| Crystal | Symmetry | Functional | WF [eV] |
|---|---|---|---|
| (010)-oriented Ti7Ge2 surface | Cmmm | ML-r2SCAN meta-GGA | 4.03 |